| formula | theory | interface dipole potential [eV] |
|---|---|---|
| Cu₃VSe₄ (110) (P4̄3m) on top of Cu₃TaSe₄ (100) (P4̄3m) | ML-r2SCAN+rVV10 | 0.42 |